Formula	Space group	Theory	Energy of the lowest-lying plasmon [eV]
Cu2AlSi2	#129	ML-r2SCAN	17.7
YNi4Sb12	Im-3	ML-r2SCAN	15.8
La2GeSi2	C2/m	ML-r2SCAN	13.6
Sc3Cu4Si2	#189	ML-r2SCAN	15.4
Nb5Si4	#87	ML-r2SCAN	20.5
Na2Rh3Ge5	#72	ML-r2SCAN	16.4
LuCo2Ge2	#139	ML-r2SCAN	17.6
Mg3Zn3Au8	#74	ML-r2SCAN	9.5
Ti8Nb3Cr2Rh5W	P-6m2	ML-r2SCAN	10.9
Hf2Ti3Al2Ga3Sb5	P4/nmm	ML-r2SCAN	17.1
MgZrAg	#189	ML-r2SCAN	12.1
Ti4Se5O	#12	ML-r2SCAN	18.3